Crystal  Symmetry  Theory  Bulk modulus B [GPa]
In5NiZr  P4/mmm  ML-r2SCAN  84
Sr5Ni5GeRu4O20  Cm  ML-r2SCAN  129
TcH3C2O2Br2  P-1  ML-r2SCAN+rVV10  13.3
ScAl9In2Si3Mo3  C2/m  ML-r2SCAN  123
Ta2V3N4  P63/mmc  ML-PBEsol  336
SrPdGe2  Pmmn  ML-r2SCAN+rVV10  68
GaTmBa2O5  Imma  ML-r2SCAN  116
Pt2Ni3Co  P2/m  ML-r2SCAN  224
Pt3Pd8Zn4Mn2Y5  C2/m  ML-r2SCAN  123
Be3MgTe4  Pmc21  ML-r2SCAN+rVV10  54
Bi5Sn2Na4  P2/m  ML-r2SCAN+rVV10  30.7
Ni4Mn9La2  R3m  ML-r2SCAN  78
Sr4Hf2TiRuO12  P4mm  ML-r2SCAN  177
SnGaTe  P4/nmm  ML-r2SCAN  32.0
TePtGe  Pnma  ML-r2SCAN+rVV10  115
Ac2CdHfS6  P21/c  ML-r2SCAN+rVV10  79